Crystal & Space group & Theory & Static permittivity \\
\hline
Ac$_{2}$SH$_{4}$ & I$\bar{4}$ & ML-DFT (r2SCAN) & 15 \\
pyrochlore mercury pyroantimonate & - & ML-DFT (r2SCAN) & 14 \\